Estimated by a model fitted to DFT

When the orthorhombic palladium monosilicide (101)/orthorhombic LaRh(010) interface is calculated with estimated r2SCAN+rVV10, the work of separation is 2.1 J/m².